These calculated values have been blurred a little, so none is exact.

In the case of a complex of a Ge atom occupying an Y lattice site and a vacant O site (GeY–VO) in C-type yttrium(III) oxide, the transition level (-/+) below E_c from approximate HSE06 is 1.68 eV.
With approximate HSE06, the acceptor level (-/0) below E_c for a complex of a Nb atom occupying a W lattice site and a vacant W site (NbW–VW) in 2H-tungsten(IV) selenide is about 0.7 eV.
Q: What is the approximate HSE06 transition level (+/4+) below E_c for a complex of a N atom occupying an O lattice site and an Y atom occupying a Ti lattice site (NO–YTi) in anatase titania (No. 141) (remark: N_O–Y_Ti(+4) has rearranged away from the named sites; N_O–Y_Ti(+4) may not be converged; the host may rearrange around N_O–Y_Ti(+4))? A: about 1.49 eV.
If approximate HSE06 is used for a complex of a C atom occupying an O lattice site and a S atom occupying an O lattice site (CO–SO) in monoclinic hafnium dioxide (No. 14) (remark: the host may rearrange around C_O–S_O(+8); C_O–S_O(+8) may not be converged; C_O–S_O(+6) may not be converged; a level of C_O–S_O may be missing), the resulting transition level (6+/8+) below E_c is about 5.21 eV.
When a complex of substitutional Au and substitutional N (AuSi–NSi) in diamond cubic elemental silicon is treated with approximate HSE06, the donor level (0/+) below E_c is 0.70 eV.
Approximate HSE06 | Sr on La's site next to a vacancy of La in hexagonal La2O3 (P-3m1) (remark: the host may rearrange around Sr_La–v_La(-2)) | transition level (4-/2-) below E_c | about 3.94 eV
[approximate HSE06] The triple acceptor level (3-/2-) below E_c for a complex of a F atom occupying an O lattice site and a vacant O site (FO–VO) in alpha-aluminium oxide (remark: F_O–v_O(-2) has rearranged away from the named sites; at or just beyond a band edge in HSE06) is 0.0 eV.
In the case of a F atom occupying an O lattice site (FO) in cubic scandium(III) oxide, the acceptor level (-/0) below E_c from approximate HSE06 is about 0.2 eV.
With the approximate HSE06 functional, the double donor level (+/2+) below E_c for a complex of a F atom occupying a C lattice site and a P atom occupying a C lattice site (FC–PC) in 4H-carborundum works out to 0.56 eV.
Based on approximate HSE06, the donor level (0/+) below E_c for a complex of a B atom occupying a Si lattice site and a C atom occupying a Si lattice site (BSi–CSi) in beta-trisilicon tetranitride is estimated at about 4.5 eV.
Modelling a complex of a F atom occupying an O lattice site and a Sr atom occupying a Hf lattice site (FO–SrHf) in polar orthorhombic hafnium dioxide (No. 29) (remark: the host may rearrange around F_O–Sr_Hf(+2); the host may rearrange around F_O–Sr_Hf(+1)) with approximate HSE06, one finds that the double donor level (+/2+) below E_c is 5.8 eV.
